At the ML-r2SCAN meta-GGA level, YSi3 [Pm-3m] shows a ρ(300 K) of 18 μΩ-cm.

According to ML-r2SCAN meta-GGA, Sb2O5 [Pbam] has a static dielectric constant of 12.